Sr8Si11 in Imm2 by ML-r²SCAN (remark: without LO-TO splitting) => maximum zone-center phonon frequency (no LO-TO splitting) 447 1/cm